Machine-learning estimates, not calculations

estimated DFT (r2SCAN) run on zinc-blende GaAs, Hf interstitial migration, charge state +2 finished: migration barrier = 1.59 eV
ML-estimated hybrid DFT (HSE06) run on wurtzite GaN (space group P63mc), Ge on Ga's site next to Hf on Ga's site (remark: shallow levels aren't counted) finished: transition level (+2/0) above E_v = 3.19 eV
estimated hybrid DFT (HSE06) run on ZnTe (space group F-43m), Ge on Zn's site next to P on Te's site (remark: shallow levels aren't counted) finished: transition level (+1/-1) above E_v = 1.21 eV
estimated hybrid DFT (HSE06) run on h-BN (space group P63/mmc), Ti on B's site next to interstitial K finished: pair binding energy (isolated defects minus complex) for Ti_B′ + K_i^• ⇌ (Ti_B–K_i)^× = 2.24 eV
ML-hybrid DFT (HSE06) run on ZnGaInO4 (space group P2/m, monoclinic), In_i–O_i, an ordered alloy finished: pair binding energy (isolated defects minus complex) for In_i^••• + O_i^× ⇌ (In_i–O_i)^••• = 0.33 eV
estimated hybrid DFT (HSE06) run on zinc-blende ZnSe (space group F-43m), F on Se's site next to Na on Zn's site finished: pair binding energy (isolated defects minus complex) for F_Se^• + Na_Zn′ ⇌ (F_Se–Na_Zn)^× = 1.26 eV
surrogate hybrid DFT (HSE06) run on monoclinic Ga2O3, C_O–Ge_Ga finished: pair binding energy (isolated defects minus complex) for C_O^× + Ge_Ga^• ⇌ (C_O–Ge_Ga)^• = 0.35 eV
ML-estimated DFT (r2SCAN) run on HfSiO4 (space group I41/amd), N migration by the interstitial mechanism, zircon-type, charge -1 finished: migration barrier = 1.22 eV
ML-hybrid DFT (HSE06) run on wurtzite ZnO, Pd interstitial migration, charge state +2 finished: migration barrier = 1.04 eV
estimated hybrid DFT (HSE06) run on rutile SnO2 (space group P42/mnm), B on Sn's site next to Ca on Sn's site (remark: shallow levels aren't counted) finished: donor ionization energy (+1/0) = 2.25 eV
surrogate DFT (r2SCAN) run on zinc-blende CdTe, vacancy-assisted diffusion of substitutional S on Te sites, charge state +2 finished: migration barrier = 1.16 eV
surrogate hybrid DFT (HSE06) run on 4H-SiC (space group P63mc), Na on Si's site next to a vacancy of Si finished: pair binding energy (isolated defects minus complex) for neutral defects = 2.03 eV
ML-estimated DFT (r2SCAN) run on TaC (space group Fm-3m), F migration by the interstitial mechanism, rock-salt finished: migration barrier = 1.23 eV
ML-predicted hybrid DFT (HSE06) run on A-type La2O3, Cd_La–Cl_O (remark: shallow levels aren't counted) finished: transition level (+2/0) above E_v = 0.7 eV
ML-estimated hybrid DFT (HSE06) run on rhombohedral perovskite AlLaO3, Ca_La–Cl_i (remark: shallow levels aren't counted) finished: double donor level (+2/+1) above E_v = 0.35 eV
ML-DFT (r2SCAN) run on garnet Al5Y3O12, C interstitial migration, charge state +4 finished: migration barrier = 1.64 eV